Machine-learning estimates, not calculations

Q: What does estimated r2SCAN+rVV10 give for the hexagonal cadmium sulfide (10-10)/SrGd2O4(100) interface?
A: The work of separation is 0.64 J/m².

Q: What does estimated r2SCAN+rVV10 give for the Ti3AlN(100)/Sr2Nb5O9(001) interface?
A: The work of separation is 3.15 J/m².

Task: estimate the estimated r2SCAN+rVV10 result for the CuAl(001)/zirconium monosilicide (010) interface.
Answer: work of separation 2.82 J/m²

Task: estimate the estimated r2SCAN+rVV10 result for the nickel(100)/Y2BiO2(103) interface.
Answer: work of separation 2.16 J/m²